Approximate values from a learned model:

ML-r²SCAN+rVV10 run on NaCa2YCl8 (space group P2/m, No. 10) finished: predicted electronic band gap = 5.11 eV
ML-DFT-r2SCAN run on ScAlNb2Sn2 (space group P6_3/mmc, No. 194) finished: shear elastic modulus = 62 GPa
ML-DFT-HSE06 run on YbMoO4 (space group I4_1/amd, No. 141) finished: predicted electronic band gap = 0.17 eV
ML-DFT-r2SCAN run on Am3Si2Pt2AuO14 (space group P2_1, No. 4) finished: electron effective mass m* = 11.9 m0
ML-DFT-r2SCAN run on La2Au4In3Ge (space group P-4m2, No. 115) finished: bulk modulus K = 88 GPa
ML-DD-RSH-CAM run on Na6MgV4I4O6 (space group P1, No. 1), H_i (remark: further charges may be stable) finished: ε(+1/0) − Ev = 1.74 eV
ML-r²SCAN+U and HSE06 run on LaCrO3 (space group Pnma) finished: static relative permittivity = 21.4
ML-r²SCAN+rVV10 with HSE06 band edges run on Al(110) contact to TiS3 monolayer (remark: this method failed a lab check) finished: n-SBH = 0.12 eV
ML-r²SCAN+rVV10 with HSE06 band edges run on Ar(110) (Fm-3m) grown on Al2O3(100) (C2/m) finished: VBO (film − the substrate) = -3.32 eV
ML-DFT-r2SCAN run on RaLa4SiHg6Pd (space group P6_3/mmc, No. 194) finished: shear elastic modulus = 21.1 GPa
ML-r²SCAN+rVV10 with HSE06 band edges run on gallium germanium telluride (GaGeTe) (space group R-3m, No. 166), Sb_Te (remark: further charges may be stable) finished: ε(0/-1) − Ev = 0.00 eV
ML-r²SCAN+rVV10 run on GeH3F (space group P2_1/c, No. 14) finished: electron effective mass m* = 0.86 m0